formula  symmetry  method  formation energy with spin-orbit coupling [eV/atom]
LaIr2HfB  I4mm  ML-DFT (r2SCAN)  -0.8